Estimates for ideal, clean interfaces

| crystal | functional | remark | work of separation [J/m²] |
|---|---|---|---|
| P42/nmc ZrO2(001) on P42/nmc HfO2(001) | ML-estimated r²SCAN+rVV10 | - | 2.59 |
| Ag(001) on LiCl(001) (rock salt structure) | ML-estimated r²SCAN+rVV10 | this method failed a lab check: a work of adhesion's change between two substrates | 0.38 |
| Nb₃B₄ (001)/Nb₃Au (100) interface | ML-estimated r²SCAN+rVV10 | - | 4.54 |
| Pm-3m YAg(110) on I41/amd GdVO4(110) | ML-estimated r²SCAN+rVV10 | this method failed a lab check: work of separation | 1.82 |
| Pm-3m SmRh(110) on R-3m PtCoO2(0001) | ML-estimated r²SCAN+rVV10 | - | 5.12 |
| TiRu (100)/gallium telluride (201̄) interface | ML-estimated r²SCAN+rVV10 | this method failed a lab check: work of separation | 1.44 |
| vanadium aluminum carbide (0001)/Sr₃SiO (100) interface | ML-estimated r²SCAN+rVV10 | this method failed a lab check: work of separation | 1.41 |
| Pm-3m ErMg(100) on Pnma NiGe(001) | ML-estimated r²SCAN+rVV10 | - | 3.37 |
| boron arsenate (100)/RuGa₂ (010) interface | ML-estimated r²SCAN+rVV10 | - | 0.58 |
| I41/amd MoB(001) on P63/mmc V2AlC(10-10) | ML-estimated r²SCAN+rVV10 | - | 2.61 |
| Pnma SrRuO3(010) on Pm-3m BaSnO3(110) | ML-estimated r²SCAN+rVV10 | this method failed a lab check: work of separation | 1.62 |
| CuZn (110) coating on zirconium monosilicide (210) | ML-estimated r²SCAN+rVV10 | this method has passed no lab check, and failed one on pairs that react | 2.64 |